Machine-learning estimates, not calculations

Q: What does ML-predicted r2SCAN give for substitutional Hf on the C sublattice diffusing with a C vacancy, q = +4 in SiC (3C)?
A: The diffusion barrier is 5.53 eV.